BeC$_4$O$_4$·4H$_2$O (Cmcm), neutral carbon vacancy defect (v$_\text{C}$), carbon chemical potential at its upper limit by ML-r2SCAN meta-GGA => defect formation enthalpy ΔH$_f$ 1.04 eV
SmNbP2 (Pnma), neutral P vacancy, P-rich by ML-r2SCAN meta-GGA => defect formation enthalpy ΔH$_f$ 3.20 eV
BiCoO(PO$_4$) (P$\bar{1}$), neutral oxygen vacancy defect (v$_\text{O}$), oxygen chemical potential at its upper limit by ML-r2SCAN+U => defect formation enthalpy ΔH$_f$ 4.33 eV
Cu7Nb8O24 (R3), neutral O vacancy, O-rich by ML-r2SCAN meta-GGA => defect formation enthalpy ΔH$_f$ 4.00 eV
Rb$_2$FeCoNiS$_4$ (P4$_2$), neutral cobalt vacancy defect (v$_\text{Co}$), cobalt chemical potential at its upper limit by ML-r2SCAN meta-GGA => defect formation enthalpy ΔH$_f$ 0.91 eV
Li$_5$Si$_3$Ni$_2$B (P1), neutral silicon vacancy defect (v$_\text{Si}$), silicon chemical potential at its upper limit by ML-r2SCAN meta-GGA => defect formation enthalpy ΔH$_f$ 1.95 eV
C$_3$H$_3$O$_2$Br (Cmc2$_1$), neutral carbon vacancy defect (v$_\text{C}$), carbon chemical potential at its upper limit by ML-r2SCAN meta-GGA => defect formation enthalpy ΔH$_f$ 0.49 eV
Na5Mn2In2ReSe10 (C2/c), V_Mn^0, Mn-rich conditions by ML-r2SCAN+rVV10 => defect formation enthalpy ΔH$_f$ 2.13 eV